Estimates for ideal, clean interfaces

- nickel subsulfide (10$\bar{1}$1)/YGe(111): surrogate r²SCAN+rVV10 interfacial work of separation 1.8 J/m2